Predictions of a model fitted to DFT for possibly hypothetical materials

Bi2O2(SeO3) [Aem2], S on O's site, in the growth that favours it most | ML-r2SCAN+rVV10 with HSE06 band edges (remark: further charges may be stable) | formation energy with the Fermi level at midgap 3.2 eV
ZnSn2O5 [Cmcm, No. 63], Er_Zn | ML-r2SCAN with HSE06 band edges (remark: further charges may be stable; 4f levels left out) | (+1/0) level relative to the valence band maximum 2.7 eV
LiIO2F2(010) surface [Cmcm, No. 63], from the bulk band edges | ML-HSE06 hybrid DFT | ionisation energy 9.3 eV
amorphous Se72Ta28 oxynitride with 32% N | ML-r2SCAN meta-GGA (remark: a learned potential made the glass) | energy of formation -1.5 eV atom⁻¹